Machine-learning estimates, not calculations

film of YB12(110) on Cu3Au(110); ML-r²SCAN+rVV10; work of interfacial separation 3.22 J m-2
film of CoGa3(001) on BaZrO3(100); ML-r²SCAN+rVV10 (remark: this method failed a lab check: work of separation); work of interfacial separation 1.5 J m-2
film of Nb5Te4(110) on Gd3GaO6(110); ML-r²SCAN+rVV10 (remark: this method failed a lab check: work of separation); work of interfacial separation 0.73 J m-2
P-3m1 PtTe2(0001) on P63mc CdBr2(0001) [4H polytype]; ML-r²SCAN+rVV10 (remark: this method failed a lab check: work of separation); work of interfacial separation 0.27 J m-2
film of CuMnAs(100) on NdGa2(10-11); ML-r²SCAN+rVV10; work of interfacial separation 2 J m-2
film of LiF(100) on SiSe2(010); ML-r²SCAN+rVV10; work of interfacial separation 0.17 J m-2
film of Ta(100) on KI(110); ML-r²SCAN+rVV10 (remark: this method failed a lab check: work of separation); work of interfacial separation 0.52 J m-2
film of KTaO3(100) on orthorhombic SrZrO3(101); ML-r²SCAN+rVV10; work of interfacial separation 1.24 J m-2
film of Pd(100) on Cu2CdSnTe4(103); ML-r²SCAN+rVV10 (remark: this method failed a lab check: work of separation); work of interfacial separation 2.49 J m-2
Fm-3m Rh2P(110) on P63/mmc AuSn(0001); ML-r²SCAN+rVV10; work of interfacial separation 2.39 J m-2
I41/a CaZnF4(101) on Fddd SrN6(113); ML-r²SCAN+rVV10; work of interfacial separation 0.97 J m-2
film of CrSb(0001) on Nb3Ge(111); ML-r²SCAN+rVV10; work of interfacial separation 3.1 J m-2
film of TiSe2(0001) on TaGe2(0001); ML-r²SCAN+rVV10; work of interfacial separation 1.01 J m-2
Pm-3n Nb3Ge(100) on R-3m LiPb(01-12); ML-r²SCAN+rVV10; work of interfacial separation 2.03 J m-2
film of Ta2C(0001) on V(111); ML-r²SCAN+rVV10; work of interfacial separation 4.76 J m-2
film of RbTbSe2(11-20) on BaHfN2(001); ML-r²SCAN+rVV10; work of interfacial separation 0.66 J m-2